Estimates from a network trained on simulations for materials that may not exist

When Rb4SrBr6 (space group No. 167) is calculated with ML-r2SCAN with spin–orbit coupling, the spin-splitting strength α in the conduction band is 0.000 eV Å.
We ran ML-r2SCAN with spin–orbit coupling on C17H9FO3 (space group No. 2) and found that its spin-splitting strength α in the conduction band is 0.000 eV Å.
When K8SrCaH12 (space group No. 42) is calculated with ML-r2SCAN with spin–orbit coupling, the spin-splitting strength α in the conduction band is 0.076 eV Å.
When BeGaSiP3 (space group P222) is calculated with ML-r2SCAN with spin–orbit coupling, the spin-splitting strength α in the conduction band is 0.069 eV Å.
We ran ML-r2SCAN with spin–orbit coupling on Tl5At3Br2 (space group No. 12) and found that its spin-splitting strength α in the conduction band is 0.000 eV Å.
We ran ML-r2SCAN with spin–orbit coupling on KLiZnH4 (space group No. 11) and found that its spin-splitting strength α in the conduction band is 0.000 eV Å.
When RaSrF4 (space group No. 129) is calculated with ML-r2SCAN with spin–orbit coupling, the spin-splitting strength α in the conduction band is 0.000 eV Å.
We ran ML-r2SCAN with spin–orbit coupling on VHgNpO6 (space group No. 163) and found that its spin-splitting strength α in the conduction band is 0.000 eV Å.
When CaLa2(TeO6)(O2) (space group No. 2) is calculated with ML-r2SCAN with spin–orbit coupling, the spin-splitting strength α in the conduction band is 0.000 eV Å.
We ran ML-r2SCAN with spin–orbit coupling on CsK2RbBr4 (space group No. 9) and found that its spin-splitting strength α in the conduction band is 0.070 eV Å.
When Cs2KAsS4 (space group No. 12) is calculated with ML-r2SCAN with spin–orbit coupling, the spin-splitting strength α in the conduction band is 0.000 eV Å.
We ran ML-r2SCAN with spin–orbit coupling on SrBeI4 (space group Pnma) and found that its spin-splitting strength α in the conduction band is 0.000 eV Å.
When BiSF (space group P3m1) is calculated with ML-r2SCAN with spin–orbit coupling, the spin-splitting strength α in the conduction band is 1.242 eV Å.
When Tl2Al2Sb2O7 (space group P-3m1) is calculated with ML-r2SCAN with spin–orbit coupling, the spin-splitting strength α in the conduction band is 0.000 eV Å.
We ran ML-r2SCAN with spin–orbit coupling on BaCa2MgF8 (space group No. 10) and found that its spin-splitting strength α in the conduction band is 0.000 eV Å.
When Ba2Sr2VOF11 (space group Pca21) is calculated with ML-r2SCAN with spin–orbit coupling, the spin-splitting strength α in the conduction band is 0.049 eV Å.
When K2MnBr2Cl2 (space group No. 139) is calculated with ML-r2SCAN with spin–orbit coupling, the spin-splitting strength α in the conduction band is 0.000 eV Å.
We ran ML-r2SCAN with spin–orbit coupling on Li3Ga3CuGe3F20 (space group No. 163) and found that its spin-splitting strength α in the conduction band is 0.000 eV Å.
When CsSc3Tl6Ga2Br18 (space group No. 1) is calculated with ML-r2SCAN with spin–orbit coupling, the spin-splitting strength α in the conduction band is 0.202 eV Å.
We ran ML-r2SCAN with spin–orbit coupling on ZrCdS3 (space group No. 62) and found that its spin-splitting strength α in the conduction band is 0.000 eV Å.
When Rb2KSbBr6 (space group No. 225) is calculated with ML-r2SCAN with spin–orbit coupling, the spin-splitting strength α in the conduction band is 0.000 eV Å.
We ran ML-r2SCAN with spin–orbit coupling on Ca5SnTe6 (space group No. 12) and found that its spin-splitting strength α in the conduction band is 0.000 eV Å.
We ran ML-r2SCAN with spin–orbit coupling on CsNdMgTe3 (space group No. 63) and found that its spin-splitting strength α in the conduction band is 0.000 eV Å.
We ran ML-r2SCAN with spin–orbit coupling on Li11Cd6Sn4F39 (space group No. 139) and found that its spin-splitting strength α in the conduction band is 0.000 eV Å.
When Ba3B2WO9 (space group No. 71) is calculated with ML-r2SCAN with spin–orbit coupling, the spin-splitting strength α in the conduction band is 0.000 eV Å.
When Li2In2Se3S (space group No. 5) is calculated with ML-r2SCAN with spin–orbit coupling, the spin-splitting strength α in the conduction band is 0.107 eV Å.
We ran ML-r2SCAN with spin–orbit coupling on KMoO3(BrO3) (space group No. 1) and found that its spin-splitting strength α in the conduction band is 0.069 eV Å.
When In2Ag2Te3S (space group C2) is calculated with ML-r2SCAN with spin–orbit coupling, the spin-splitting strength α in the conduction band is 0.761 eV Å.
We ran ML-r2SCAN with spin–orbit coupling on RbAs (space group No. 14) and found that its spin-splitting strength α in the conduction band is 0.000 eV Å.
When Tl8Co3CuI3Cl9 (space group No. 81) is calculated with ML-r2SCAN with spin–orbit coupling, the spin-splitting strength α in the conduction band is 0.172 eV Å.
We ran ML-r2SCAN with spin–orbit coupling on Rb2GeTe4 (space group No. 62) and found that its spin-splitting strength α in the conduction band is 0.000 eV Å.
We ran ML-r2SCAN with spin–orbit coupling on SrCrO4 (space group Cmcm) and found that its spin-splitting strength α in the conduction band is 0.000 eV Å.